Rough figures, taken from calculations and perturbed at random

Al-site Pt with an adjacent Al vacancy in Al (fcc) was studied in approximate r2SCAN, where its migration barrier (in all three dimensions) equals 1.19 eV.
Within approximate r2SCAN, Zn atom at an interstitial site carrying total charge +2 in GeO2 (rutile) is found to have a long-range migration barrier (along [0 0 1]) of 0.06 eV.